Machine-learning estimates, not calculations

surrogate r2SCAN+rVV10 predicts that the PaAs2(001)/CuSe2(101) interface has a work of separation W_sep of 0.9 J m⁻².

surrogate r2SCAN+rVV10 gives the Ca2V2O7(101)/rhombohedral Al2O3(01-12) interface a work of separation W_sep of 1.3 J m⁻².

surrogate r2SCAN+rVV10 predicts that the TiPtSn(110)/Li3NbO4(110) interface has a work of separation W_sep of 1.1 J m⁻².

surrogate r2SCAN+rVV10 gives the Ta(111)/Fe3C(010) interface a work of separation W_sep of 4.9 J m⁻².

surrogate r2SCAN+rVV10 gives the YPd3(111)/In(101) interface a work of separation W_sep of 2.3 J m⁻².

surrogate r2SCAN+rVV10 predicts that I-4 Ni3P(110) on I-42d CuInTe2(110) (remark: this method failed a lab check: work of separation) has a work of separation W_sep of 1.2 J m⁻².

surrogate r2SCAN+rVV10 predicts that the Ru(0001)/Cu2ZnSiS4(010) interface (remark: this method failed a lab check: work of separation) has a work of separation W_sep of 1.7 J m⁻².

surrogate r2SCAN+rVV10 gives the TbTe(100)/Ba2CaWO6(001) interface (remark: this method failed a lab check: work of separation) a work of separation W_sep of 1.2 J m⁻².

surrogate r2SCAN+rVV10 predicts that the K2PtS2(001)/Sr3P2O8(0001) interface has a work of separation W_sep of 0.6 J m⁻².

surrogate r2SCAN+rVV10 gives Fm-3m Co(110) on Pnma Ca2SiO4(100) (remark: this method failed a lab check: work of separation) a work of separation W_sep of 1.2 J m⁻².

surrogate r2SCAN+rVV10 gives P63/mmc Ti3AlC2(0001) on Fd-3m MgCu2(100) a work of separation W_sep of 3.3 J m⁻².

surrogate r2SCAN+rVV10 gives Fm-3m Pd(100) on Pm-3m LiTl(110) a work of separation W_sep of 3 J m⁻².

surrogate r2SCAN+rVV10 gives P42/mnm MgF2(100) on R-3m SmSI(0001) a work of separation W_sep of 0.2 J m⁻².

surrogate r2SCAN+rVV10 predicts that the Ti2O(10-10)/AuZn(110) interface has a work of separation W_sep of 3.7 J m⁻².

surrogate r2SCAN+rVV10 gives the Zr3O(10-11)/LaZn5(10-10) interface a work of separation W_sep of 2.9 J m⁻².

surrogate r2SCAN+rVV10 gives the TaIrTe4(001)/Pt3Ge2(001) interface a work of separation W_sep of 0.6 J m⁻².

surrogate r2SCAN+rVV10 gives the Nb4O5(100)/MgCu2(100) interface a work of separation W_sep of 2.8 J m⁻².

surrogate r2SCAN+rVV10 predicts that the Ni2Si(101)/RbLaSe2(0001) interface (remark: this method failed a lab check: work of separation) has a work of separation W_sep of 0.4 J m⁻².

surrogate r2SCAN+rVV10 predicts that Co(0001) on ZrC(110) (rock salt structure) (remark: this method has passed no lab check, and failed one on pairs that react) has a work of separation W_sep of 4.3 J m⁻².

surrogate r2SCAN+rVV10 predicts that the VIr3(110)/HfGe2(021) interface has a work of separation W_sep of 4 J m⁻².

surrogate r2SCAN+rVV10 gives the FePd(101)/W5Si3(110) interface a work of separation W_sep of 3.9 J m⁻².

surrogate r2SCAN+rVV10 predicts that the Li(110)/TaO2(110) interface has a work of separation W_sep of 1.8 J m⁻².

surrogate r2SCAN+rVV10 predicts that the MoN(10-10)/Cu2ZnSnSe4(001) interface (remark: this method failed a lab check: work of separation) has a work of separation W_sep of 1.6 J m⁻².

surrogate r2SCAN+rVV10 predicts that the tetragonal HfO2(001)/KNiF3(100) interface has a work of separation W_sep of 1 J m⁻².

surrogate r2SCAN+rVV10 predicts that the Tb(0001)/cubic GaN(111)A interface (remark: this method failed a lab check: work of separation) has a work of separation W_sep of 3.9 J m⁻².

surrogate r2SCAN+rVV10 gives the Re(10-11)/Y2BiO2(103) interface a work of separation W_sep of 2.2 J m⁻².

surrogate r2SCAN+rVV10 predicts that the Pd3Sn(111)/TaO2(101) interface has a work of separation W_sep of 2.1 J m⁻².

surrogate r2SCAN+rVV10 gives P63/mmc PtSb(10-10) on I-42m Ag2ZnSnS4(001) (remark: this method failed a lab check: work of separation) a work of separation W_sep of 0.8 J m⁻².

surrogate r2SCAN+rVV10 gives P42/nmc Nb4O5(201) on Pnma SrZnO2(100) (remark: this method failed a lab check: work of separation) a work of separation W_sep of 1.4 J m⁻².

surrogate r2SCAN+rVV10 predicts that Pnma CaTiO3(010) on Pnma BaCO3(101) has a work of separation W_sep of 1 J m⁻².

surrogate r2SCAN+rVV10 gives P6/mmm YCu5(0001) on Fm-3m Pb(111) a work of separation W_sep of 1.9 J m⁻².

surrogate r2SCAN+rVV10 predicts that I4/mmm Sr2ZnN2(001) on F-43m ZnSe(110) has a work of separation W_sep of 0.9 J m⁻².